ML estimates for possibly hypothetical materials (not first-principles results)

KNb<sub>9</sub>Si<sub>6</sub>N<sub>21</sub> [P4<sub>2</sub>/mnm] by ML-r2SCAN → Young's modulus E 143 GPa
Sc<sub>4</sub>Zn<sub>2</sub>Au [R-3m] by ML-r2SCAN → minimum plasma frequency 2.12 eV
TaHTe<sub>2</sub> [R3m] by ML-r2SCAN+rVV10 → m<sub>h</sub>* (ab plane) 0.53 m₀
Rb<sub>3</sub>Rh<sub>2</sub>Br<sub>9</sub> [P6<sub>3</sub>/mmc] by ML-r2SCAN and r2SCAN+rVV10 → refractive index 1.99
Zn<sub>8</sub>Co [R-3] by ML-r2SCAN → D<sub>calc</sub> 7.77 g cm⁻³
BeS<sub>2</sub>O<sub>7</sub> [P-1], at 300 kelvin by ML-r2SCAN → thermal diffusivity α (lattice only) 1.56 mm²/s
Ba<sub>3</sub>SrZrWO<sub>9</sub> [P6<sub>3</sub>mc] by ML-HSE06 → estimated min. direct gap (incl. SOC) 4.44 eV
Ba<sub>6</sub>Ra<sub>3</sub>Y<sub>3</sub>Zn<sub>3</sub>Si<sub>9</sub>Bi<sub>8</sub> [P2<sub>1</sub>/m] by ML-r2SCAN+rVV10 → wavelength at the reflectance minimum 528 nm
PdNiRh<sub>4</sub>Ga<sub>2</sub> [P4/mmm] by ML-r2SCAN → highest plasma frequency ω<sub>p</sub> in any direction 4.24 eV
Pd<sub>4</sub>CoGe<sub>3</sub> [Pmm2] by ML-r2SCAN → 44 component of the elastic stiffness tensor in Voigt notation 57.2 GPa
C2/c CaGa<sub>4</sub>O<sub>7</sub>(20-1) deposited on P-42<sub>1</sub>m BaSe<sub>3</sub>(101), fit 2 by ML-r2SCAN+rVV10 → interface dipole potential 0.59 eV
Dy<sub>2</sub>Ge<sub>4</sub>P<sub>3</sub>IrRh<sub>5</sub> [P6<sub>3</sub>22] by ML-r2SCAN → figure of merit ρλ along the optimal transport axis 19.3 ×10⁻¹⁶ Ω m²
HoLu<sub>13</sub>Ta<sub>8</sub>Zn<sub>6</sub>O<sub>47</sub> [P-1] by ML-r2SCAN → vibrational contribution to the free energy at 100 K 59.9 meV/atom
Al<sub>8</sub>Sn<sub>2</sub>Te<sub>7</sub>Se<sub>7</sub> [C2] by ML-r2SCAN+rVV10 → electron density-of-states effective mass 1.59 m₀
C6H6FeN8O4 [P-1] by ML-r2SCAN+rVV10 → 12 component of the elastic stiffness tensor in Voigt notation 19 GPa
CoPt<sub>9</sub>Ga<sub>2</sub> [P4/mmm] by ML-r2SCAN → ε<sub>2</sub>^inter(5 eV) 6.37